| formula | symmetry | system | theory | remark | (0/+) thermodynamic transition level above the valence band edge [eV] |
|---|---|---|---|---|---|
| Sr3AlWN5 | P2/m | Si on N's site | ML-HSE06 hybrid DFT | further charges may be stable | 1.13 |
| Ba3WO6 | P1 | W vacancy | ML-r²SCAN with HSE06 band edges | further charges may be stable | 1.47 |
| BaCuScTe2Se | Cmcm, #63 | magnesium replacing copper (Mg_Cu) | ML-r²SCAN+rVV10 with HSE06 band edges | further charges may be stable | 0.98 |
| CaZnSi2O6 | C2/c, #15 | nitrogen replacing oxygen (N_O) | ML-r²SCAN with HSE06 band edges | further charges may be stable | 0.64 |